# Approximate values from a learned model for known or invented materials (not simulated directly)

Compound  Symmetry  Theory  Remark  Result
Pr7Pt3  P6_3mc  ML-r²SCAN  -  bulk elastic modulus 53 GPa
amorphous SiO2/HfO2 with an oxide layer of Sc, at 3.6×10¹⁴ cations/cm²  -  ML-r²SCAN  a learned potential made the glass; this method failed a lab check; the HfO2 is largely crystalline  Vt shift -0.118 V
glassy Hf0.32Bi0.26Zr0.23Ta0.19O1.96  -  ML-r²SCAN  a learned potential made the glass  total dielectric constant (electronic + ionic) 22.6
amorphous Si72Mg17Sc11 oxide  -  ML-r²SCAN  a learned potential made the glass  estimated band gap including tail states 4.38 eV